Dy3CsP6Se8 (P-3, no. 147) by ML-r²SCAN shifted to the HSE06 gap => birefringence at long wavelengths 0.131
Pu(TeO3)2 (P21/c) by ML-r²SCAN shifted to the HSE06 gap => birefringence at long wavelengths 0.085
Sr6As2NCl3 (P1) by ML-r²SCAN+rVV10 shifted to the HSE06 gap => birefringence at long wavelengths 0.047
LaH26C12N3O15 (P212121, no. 19) by ML-r²SCAN+rVV10 shifted to the HSE06 gap => birefringence at long wavelengths 0.080
B6H8CaNO4 (C2/c) by ML-r²SCAN+rVV10 shifted to the HSE06 gap => birefringence at long wavelengths 0.078
RaNp(HgO4)2 (C2/c) by ML-r²SCAN shifted to the HSE06 gap => birefringence at long wavelengths 0.201
HoSBr (P21/c, no. 14) by ML-r²SCAN+rVV10 shifted to the HSE06 gap => birefringence at long wavelengths 0.094
Y2SiF2 (R-3m) by ML-r²SCAN+rVV10 shifted to the HSE06 gap => birefringence at long wavelengths 1.11
KNiH3 (P63/mmc) by ML-r²SCAN shifted to the HSE06 gap => birefringence at long wavelengths 0.85
SrCsS2 (R-3m, no. 166) by ML-r²SCAN shifted to the HSE06 gap + spin-orbit coupling => birefringence at long wavelengths 0.173
AlInCo2O6 (Fdd2, no. 43) by ML-r²SCAN+U shifted to the HSE06 gap => birefringence at long wavelengths 0.066
C14H10F4Fe2N8 (P21/c, no. 14) by ML-r²SCAN+rVV10 shifted to the HSE06 gap => birefringence at long wavelengths 0.38
BaNd5Cr5TiO18 (P3) by ML-r²SCAN+U shifted to the HSE06 gap => birefringence at long wavelengths 0.0237
BiCa3O3Br3 (Pnma, no. 62) by ML-r²SCAN shifted to the HSE06 gap => birefringence at long wavelengths 0.039
Na2PtFe2(SiO4)3 (C2/c) by ML-r²SCAN+U shifted to the HSE06 gap => birefringence at long wavelengths 0.067
Pr2SiO4Te (Pbcm) by ML-r²SCAN shifted to the HSE06 gap => birefringence at long wavelengths 0.055
VCs2AgF8 (P-1, no. 2) by ML-r²SCAN shifted to the HSE06 gap => birefringence at long wavelengths 0.232
HgTlLiKF6 (P-1, no. 2) by ML-r²SCAN shifted to the HSE06 gap => birefringence at long wavelengths 0.083
Pd2CuF6 (Pbcn, no. 60) by ML-r²SCAN shifted to the HSE06 gap => birefringence at long wavelengths 0.064
CoZrF6 (Cmme, no. 67) by ML-r²SCAN+rVV10 shifted to the HSE06 gap => birefringence at long wavelengths 0.0180
TiLa3SbO9 (P21, no. 4) by ML-r²SCAN shifted to the HSE06 gap => birefringence at long wavelengths 0.032
Tl3TeSe3Cl3 (P-1, no. 2) by ML-r²SCAN shifted to the HSE06 gap => birefringence at long wavelengths 0.31
TiLuSbO6 (P312, no. 149) by ML-r²SCAN shifted to the HSE06 gap => birefringence at long wavelengths 0.104
HgK2Se2 (P21/c, no. 14) by ML-r²SCAN+rVV10 shifted to the HSE06 gap => birefringence at long wavelengths 0.30